Estimated by a model fitted to DFT

Task: estimate the estimated r²SCAN+rVV10 result for YGe (111) [Cmcm] on top of YSi₂ (001) [I4₁/amd].
Answer: work of separation (WoS) 1.9 J/m2

Q: What does estimated r²SCAN+rVV10 give for Ni₃Sn₄ (001) [C2/m] on top of SrN₆ (011) [Fddd] (remark: this method failed a lab check: work of separation)?
A: The work of separation (WoS) is 0.6 J/m2.